Source of all values: a machine-learned model estimating the named method's output, not calculations or measurements. Some random noise has been added.

In this work, the bulk-to-interface transfer energy (dopant energy at the best interface site minus that in the semiconductor) for W at an interstitial site at the Hf5Ge3/SiGe(001) interface (remark: an idealized interface) at the ML-estimated r2SCAN level is -2.79 eV.
Our ML-estimated r2SCAN estimate of the dopant segregation energy for the Lu3Si5 (AlB2 type with ordered vacancies)/Ge(111) interface with one Mn atom in an interstitial position (remark: an idealized interface) is -2.4 eV.
In this work, the dopant segregation energy (positive if the dopant prefers the semiconductor interior to every interface site) for an interstitial C atom at the Ge(110) face beneath a layer of Ru (remark: an idealized interface) at the ML-estimated r2SCAN level is -2.98 eV.
The ML-estimated r2SCAN number for the interface segregation energy (lowest-energy interface site minus semiconductor bulk site) of the Cl interstitial at the interface that SiGe(001) forms with YRh2 (remark: an idealized interface) is about -2.9 eV.
[ML-estimated r2SCAN] The energy of segregation (dopant at the optimal interface site minus dopant in the semiconductor) for HfGe on Si(111) with an extra Na atom between lattice sites at the interface (remark: an idealized interface) is -0.5 eV.
With the ML-estimated r2SCAN functional, the best-site segregation energy (interface minus semiconductor interior) for C on a host lattice site in the interfacial region of Ir/Ge(001) (remark: an idealized interface) works out to -0.05 eV.
Within the ML-estimated r2SCAN approximation, the segregation energy for Mg on a host lattice site sitting between the WSi2 (MoSi2 type) film and the SiGe(001) surface (remark: an idealized interface) takes the value about -1.4 eV.
We report the ML-estimated r2SCAN dopant segregation energy for an interface between amorphous PrYO3 and Ge(001) containing a single Sc interstitial (remark: an idealized interface; a learned potential made the glass) as about -3.9 eV.
For the dopant segregation energy (positive if the dopant prefers the semiconductor interior to every interface site) for one Sb atom in place of a host Si atom in the interfacial region of Ti/Si(001) (remark: an idealized interface), the ML-estimated r2SCAN value is about -0.73 eV.
ML-estimated r2SCAN predicts the segregation energy for B occupying one Ge site at the PtPb4/Ge(111) interface (remark: an idealized interface) to be -0.3 eV.
The short answer is that the ML-estimated r2SCAN dopant segregation energy for an extra Sc atom between lattice sites at the interface that Si(001) forms with ScAs (remark: an idealized interface) is -1.8 eV.
The ML-estimated r2SCAN prediction for the segregation energy (energy change on moving the dopant from inside the semiconductor to its most stable interface site) of a substitutional Te atom at the junction of amorphous Dy2O3 and SiGe(001) (remark: an idealized interface; a learned potential made the glass) is -2.1 eV.
The ML-estimated r2SCAN data give the segregation energy per dopant atom for a single Pt interstitial located at the Ge(001)/Ni2Si (Co2Si type) boundary (remark: an idealized interface) as about -1.7 eV.
Method: ML-estimated r2SCAN; property: interface segregation energy (referenced to the dopant inside the semiconductor, negative if the best interface site attracts it); structure: Al at a site normally held by Ge at the Ge(111) face beneath a layer of Sn (remark: an idealized interface); value: -0.31 eV.
System: As on the Si sublattice where Re meets Si(111) (remark: an idealized interface); functional: ML-estimated r2SCAN; dopant segregation energy (best interface site relative to the semiconductor interior, negative if the interface is preferred): about -0.7 eV.
Using ML-estimated r2SCAN, we find that the segregation energy (energy change on moving the dopant from inside the semiconductor to its most stable interface site) for Zr at an interstitial site at the boundary between Si(111) and a film of IrGa (relaxed from COD 1523837) (remark: an idealized interface) is about -2.5 eV.
